# Surrogate-model predictions for possibly hypothetical materials (not simulated directly)

Crystal & Functional & Remark & Electron barrier [eV] \\
\hline
1L GeS contacted by ZrC(100) & ML-r2SCAN+rVV10 with HSE06 band edges & this method failed a lab check & 1.21 \\
1L PtS2 contacted by Co(10-10) & ML-r2SCAN+rVV10 with HSE06 band edges & this method failed a lab check & 1.31 \\